Estimated by a model fitted to DFT

According to ML-r2SCAN, the +1 state of Br in interstitial configuration in zinc-blende CdTe has a diffusion barrier of 0.81 eV.